Estimated by a model fitted to DFT

compound & theory & remark & result \\
\hline
Pm-3m TbMg(110) on P4/mbm Hf3Si2(111) & surrogate r2SCAN+rVV10 & - & work of separation per unit area 2.3 J m-2 \\
orthorhombic PtGe$_2$(010) on cubic CdTe(110) & surrogate r2SCAN+rVV10 & this method failed a lab check: work of separation & work of separation per unit area 0.7 J m-2 \\
Sr(111) on Ru-ended RuSi(111) (caesium chloride structure) & surrogate r2SCAN+rVV10 & this method has passed no lab check, and failed one on pairs that react & interface separation energy 2.5 J m-2 \\
tetragonal Sn(101) on hexagonal AuSn(10$\bar{1}$0) & surrogate r2SCAN+rVV10 & - & work of separation per unit area 1.1 J m-2 \\
hexagonal TaB$_2$(10$\bar{1}$1) on half-Heusler YPtSb(110) & surrogate r2SCAN+rVV10 & this method failed a lab check: work of separation & work of separation per unit area 1.9 J m-2 \\
orthorhombic SrSn(010) on hexagonal GaN(11$\bar{2}$0) & surrogate r2SCAN+rVV10 & this method failed a lab check: work of separation & work of separation per unit area 0.9 J m-2 \\
tetragonal Pd$_4$Se(100) on cubic MgSe(100) & surrogate r2SCAN+rVV10 & this method failed a lab check: work of separation & work of separation per unit area 1.6 J m-2 \\
cubic RuS$_2$(100) on γ-Bi$_2$MoO$_6$(100) & surrogate r2SCAN+rVV10 & - & work of separation per unit area 0.8 J m-2 \\
Pd$_2$Si(11$\bar{2}$1)/Tl(0001) interface & surrogate r2SCAN+rVV10 & this method has passed no lab check, and failed one on pairs that react & interface separation energy 1.5 J m-2 \\
GaSe(0001) (P6$_3$/mmc) on rhombohedral MgAl$_2$Se$_4$(0001) & surrogate r2SCAN+rVV10 & - & work of separation per unit area 0.3 J m-2 \\
Au(001) on Si3N4(0001) (α-silicon nitride structure) & surrogate r2SCAN+rVV10 & this method failed its lab check & interface separation energy 1 J m-2 \\
tetragonal Rb$_2$HgO$_2$(001) on tetragonal BaO$_2$(001) & surrogate r2SCAN+rVV10 & - & work of separation per unit area 0.2 J m-2 \\
tetragonal FePd(001) on tetragonal NaMgAs(101) & surrogate r2SCAN+rVV10 & this method failed a lab check: work of separation & work of separation per unit area 1.6 J m-2 \\
Pnma Nd2S3(101) on F-43m AlAs(110) & surrogate r2SCAN+rVV10 & - & work of separation per unit area 0.6 J m-2 \\
orthorhombic PtSi(011) on trigonal SiTe$_2$(10$\bar{1}$0) & surrogate r2SCAN+rVV10 & - & work of separation per unit area 1.2 J m-2 \\
MAX-phase Ti$_2$AlN(0001) on α-MoGe$_2$(100) & surrogate r2SCAN+rVV10 & - & work of separation per unit area 4.2 J m-2 \\